Machine-learning estimates, not calculations

## LiTaO3 [R3c], Sb migration by the interstitial mechanism, rhombohedral, charge +5
ML-estimated HSE06 results
diffusion barrier: 3.58 eV

## ZrO2 [P42/nmc], C interstitial with charge +2, tetragonal
ML-estimated r2SCAN results
hopping barrier for long-range diffusion: 1.34 eV

## ZnS, F interstitial with charge -1, zinc-blende
ML-r2SCAN results
activation energy for migration: 1.14 eV

## Si3N4, interstitially diffusing Mn with charge +3, β-phase
estimated r2SCAN results
migration barrier: 0.25 eV

## HfSiO4, Cl_O bound to a nearest-neighbour O vacancy with charge -1, zircon-type
ML-predicted r2SCAN results
migration enthalpy: 4.46 eV

## Ge [Fd-3m], mobile interstitial Nb, q = +3, diamond-cubic
estimated r2SCAN results
energy barrier for diffusion (excluding formation): 1.39 eV

## InP [F-43m], Sc(i) in the +3 charge state, zinc-blende
surrogate r2SCAN results
migration barrier: 1.66 eV

## α-Al2O3, interstitially diffusing Mn, q = +4
ML-predicted HSE06 results
rate-limiting migration barrier: 3.6 eV

## AlAs [F-43m], interstitial Si diffusion, zinc-blende, charge +2
ML-r2SCAN results
energy barrier for diffusion (excluding formation): 1.07 eV

## GaSb [F-43m], Ca_Ga-V_Ga pair, q = -4, zinc-blende
ML-predicted r2SCAN results
migration barrier: 2.14 eV

## BAs [F-43m], vanadium migration by the interstitial mechanism, zinc-blende, charge +1
estimated r2SCAN results
migration barrier: 2.35 eV

## YOF, 0 state of interstitial Ti, rhombohedral
ML-estimated r2SCAN results
kinetic barrier to long-range diffusion: 1.5 eV

## diamond, As atom at an interstitial site in charge state -1
estimated HSE06 results
migration barrier: 4.83 eV

## Si [Fd-3m], Zn_Si with a neighbouring V_Si, q = 0, diamond-cubic
surrogate HSE06 results
rate-limiting migration barrier: 1.44 eV

## MgO, As interstitial carrying total charge +1, rock-salt
estimated r2SCAN results
migration enthalpy: 0.76 eV

## rutile GeO2, 0 state of mobile interstitial Pt
surrogate HSE06 results
migration barrier: 0.79 eV

## HfO2 [Pca21], P migration by the vacancy mechanism, polar orthorhombic, on O's site, paired with a vacancy of O, charge -1
estimated r2SCAN results
diffusion barrier: 3.05 eV

## TiO2, F(O) diffusing via V(O) in charge state +1, anatase
ML-predicted r2SCAN results
kinetic barrier to long-range diffusion: 2.34 eV

## ZnTe, C on Te moving with a neighbouring V_Te in charge state 0, zinc-blende
ML-estimated r2SCAN results
hopping barrier for long-range diffusion: 1.9 eV

## wurtzite GaN, W interstitial carrying total charge 0
ML-predicted r2SCAN results
energy barrier for diffusion (excluding formation): 2.19 eV

## CdTe [F-43m], Cr on interstitial sites [+2], zinc-blende
surrogate r2SCAN results
activation energy for migration: 0.63 eV

## SiC, mobile interstitial Mo in charge state +2, 3C
ML-HSE06 results
migration barrier: 2.72 eV

## WSe2 [P63/mmc], Pd migration by the interstitial mechanism, bulk 2H, charge +1
estimated r2SCAN results
kinetic barrier to long-range diffusion: 0.87 eV

## rock-salt TiC, Zr(Ti) diffusing via V(Ti)
ML-r2SCAN results
migration energy: 5.28 eV

## SnO [P4/nmm], substitutional As on the O sublattice diffusing with a O vacancy with charge -1, tetragonal
ML-predicted r2SCAN results
migration barrier: 2.2 eV

## MoS2 [P63/mmc], Cl interstitial [+1], bulk 2H
ML-r2SCAN results
energy barrier for diffusion (excluding formation): 0.7 eV

## CaF2 [Fm-3m], Lu_Ca–V_Ca complex [-1], fluorite-type
ML-predicted HSE06 results
rate-limiting migration barrier: 2.73 eV

## Nb [Im-3m], vacancy-mediated Ru diffusion, bcc, on Nb's site, paired with a vacancy of Nb
ML-estimated r2SCAN results
migration barrier: 1.48 eV

## GaP [F-43m], vanadium migration by the interstitial mechanism, zinc-blende, charge +3
ML-r2SCAN results
migration barrier: 1.43 eV

## ZnO, vacancy-assisted Si on O sites (with V_O) in the +2 charge state, wurtzite
surrogate HSE06 results
energy barrier for diffusion (excluding formation): 1.86 eV

## bixbyite In2O3, diffusing Ni interstitials with charge +3
surrogate r2SCAN results
migration enthalpy: 1.19 eV

## CoSi2 [Fm-3m], Zn on Si moving with a neighbouring V_Si, fluorite-type
estimated r2SCAN results
migration enthalpy: 1.79 eV